Estimates, from a fitted model

Columns: ML-estimated bulk modulus K [GPa]; ML-estimated heat of formation [eV/atom]; ML-estimated volume per atom [Å³ per atom]; ML-estimated Debye temperature [K]
ZnPbBr6 = 13.9, -0.84, 33.2, 120
LaSrInRh3 = 95, -0.57, 21.3, 260
DyGaCo2B2 = 167, -0.53, 12.20, 480
SrNi2TeO5 = 86, -1.71, 13.42, 360
Y4Cr2O = 74, -0.82, 21.8, 260
KSnO = 28.1, -1.32, 25.1, 230
LaPb2 = 49.5, -0.62, 30.7, 150
AlScSe3 = 36.2, -1.50, 24.9, 240